These calculated values have been blurred a little, so none is exact

Calculations on F on O's site next to Mg on Al's site in corundum (Al2O3) with approximate HSE06 yield a binding energy (attraction positive) for F_O(+1) + Mg_Al(0) → F_O–Mg_Al(+1) of 0.39 eV.
Calculations on C on the O site paired with a Cu_i interstitial in monoclinic HfO2 (space group P21/c) with approximate HSE06 (remark: the host may rearrange around C_O–Cu_i(-3); a level of C_O–Cu_i may be missing) yield a binding energy (positive if they attract) (Fermi level at the conduction band's bottom) of 0.82 eV.
Calculations on a complex of substitutional C on the O sublattice and Hf at a Zr site in baddeleyite (ZrO2) with approximate HSE06 yield a binding energy of the complex formed via C_O(+3) + Hf_Zr(0) → C_O–Hf_Zr(+3) of -0.13 eV.
With approximate HSE06, we obtain for an empty O lattice site adjacent to C on the O sublattice in bixbyite In2O3 a complex binding energy with E_F at the conduction band's bottom of 1.85 eV.
With approximate HSE06, we obtain for Ge on Si's site next to interstitial Fe in silicon a binding energy evaluated at the conduction band's bottom of -0.23 eV.
With approximate HSE06, we obtain for the 1NN complex of an empty O lattice site with Si occupying one Ga site in β-Ga2O3 (space group C2/m) an energy gain upon Si_Ga(+1) + v_O(0) → Si_Ga–v_O(+1) of -0.65 eV.
Calculations on the 1NN complex of a single Al atom replacing Si with one B atom in place of a host Si atom in 3C-SiC with approximate HSE06 (remark: Al_Si(0) may not be converged) yield a binding energy with pair and constituents neutral of 0.54 eV.
With approximate HSE06, we obtain for the nearest-neighbour pair of N at a site normally held by O and N at a site normally held by O in rutile SnO2 (space group P42/mnm) an energy released by the reaction N_O(0) + N_O(+2) → N_O–N_O(+2) of 2.6 eV.
With approximate HSE06, we obtain for the N vacancy immediately neighbouring Mg substituting for B in bulk hexagonal BN a stabilization energy of the pair in Mg_B(0) + v_N(+1) → Mg_B–v_N(+1) of 3.72 eV.
Calculations on substitutional Mg on the Ga sublattice paired with interstitial Li in zinc-blende GaAs (space group F-43m) with approximate HSE06 yield a pair binding energy at total charge 0 of 0.56 eV.
With approximate HSE06, we obtain for an O interstitial beside an O atom at an interstitial site in Hf0.5Zr0.5O2 in hafnia's polar orthorhombic form, with Hf and Zr in alternate (001) planes a binding energy, neutral complex from neutral partners of 0.51 eV.
With approximate HSE06, we obtain for a complex of F at an O site and Y replacing a Zr atom in ZrSiO4 (space group I41/amd) a neutral-state association energy of 5.98 eV.
Calculations on a nearest-neighbor pair of an extra, interstitial Be atom and Sc replacing a Ga atom in wurtzite GaN with approximate HSE06 yield a binding energy at E_F = the valence band's top of 0.38 eV.
With approximate HSE06, we obtain for the O vacancy immediately neighbouring a vacancy on the Si sublattice in α-quartz SiO2 (space group P3221) (remark: v_O–v_Si(-2) may not be converged; the host may rearrange around v_Si(-2)) a fixed-charge binding energy for v_O(0) + v_Si(-2) → v_O–v_Si(-2) of 6.01 eV.
With approximate HSE06, we obtain for substitutional Sn on the C site as a nearest neighbour of Sn on the C sublattice in diamond (C) (remark: Sn_C–Sn_C(+1) may not be converged) an energy released by the reaction Sn_C(0) + Sn_C(0) + h⁺ → Sn_C–Sn_C(+1) of -2.62 eV.
With approximate HSE06, we obtain for the nearest-neighbour pair of the C-on-N substitution and a single Li atom replacing Al in wurtzite AlN (remark: C_N–Li_Al can rearrange into a lower defect) a pair binding energy for a Fermi level at mid-gap of -0.55 eV.